Calculated results with some random noise added

Compound & Symmetry & Case & Theory & Remark & Result \\
\hline
β-Si3N4 & - & Hf on the Si site paired with the Si vacancy & approximate HSE06 & Hf_Si–v_Si(-4) may not be converged; Hf_Si–v_Si can rearrange into a lower defect; some electrons of Hf_Si(-2) may be the host's own; v_Si(-4) may not be converged; v_Si can rearrange into a lower defect & binding energy evaluated at the conduction band's bottom 0.52 eV \\
bixbyite In2O3 & - & substitutional C on the O sublattice paired with Ti in place of one In atom & approximate HSE06 & the host may rearrange around C_O–Ti_In(+5); C_O–Ti_In(+5) may not be converged & CBM-referenced depth of ε(+5/+2) 0.76 eV \\
4H-SiC & P63mc & extra F atom between lattice sites paired with O at an interstitial site at nearest-neighbour distance & approximate HSE06 & - & pair binding energy for a Fermi level at the conduction band's bottom 0.06 eV \\
crystalline InGaZnO4, with Ga and Zn ordered in rows & - & gallium replacing a zinc atom next to hafnium in place of one indium atom & approximate HSE06 & - & binding energy for E_F pinned at the conduction band's bottom -0.48 eV \\
CaF2 & Fm-3m & Na on Ca's site next to O on F's site & approximate HSE06 & - & complex binding energy with E_F at mid-gap -0.08 eV \\
zinc-blende BAs & - & As on B's site & approximate HSE06 & - & transition level above valence band (+2/+1) 0.99 eV \\
m-HfO2 & - & Lu on Hf's site next to interstitial Cu & approximate HSE06 & - & binding energy of the neutral pair 4.71 eV \\
wurtzite GaN & P63mc & nearest-neighbour configuration of Al substituting for Ga and Be substituting for Ga & approximate HSE06 & - & reaction energy gain for Al_Ga(0) + Be_Ga(-1) → Al_Ga–Be_Ga(-1) -0.21 eV \\